Machine-learning estimates for materials that may not exist (not simulated directly).

Formula; Symmetry; Theory; Young's modulus E [GPa]
Hf2Zr2Cr4Ge7; I-4; ML-r²SCAN; 196
HfPdSi; P-62m; ML-r²SCAN; 235
La4Zr4O11; Pm; ML-r²SCAN; 206
orthorhombic Fe₂InNbMnTi₈Sb₅; Pmm2; ML-r²SCAN; 145
monoclinic CAsOF₇; P2₁; ML-r²SCAN; 14.6
orthorhombic Cu₂Sc; Imma; ML-r2SCAN+rVV10; 71
triclinic NiPoGe₂O₇; P1; ML-r2SCAN+U; 127
monoclinic Al₃LaCaO₇; P2₁; ML-r²SCAN; 141
monoclinic Ti₃Co₂O₈; C2/m; ML-r2SCAN+U; 152
tetragonal PtTa₇Te; I4̄m2; ML-r²SCAN; 150
Ta8IrGa2; Immm; ML-r²SCAN; 207
tetragonal Ni₂Ag₅Fe; I4/mmm; ML-r²SCAN; 107